Surrogate-model predictions

ML-estimated r2SCAN+rVV10 gives a film of indium(101) on NbPd3(112) a W_sep of 2.6 J/m².